compound & functional & ρ [g cm⁻³] \\
\hline
amorphous Sr$_{21.7}$Si$_{11}$Ta$_{6.7}$O$_{60.6}$ & an ML model of a learned potential & 4.7 \\
amorphous Ta$_{15.7}$Ti$_{11.1}$Sr$_{5.9}$O$_{67.3}$ & an ML model of a learned potential & 5.8 \\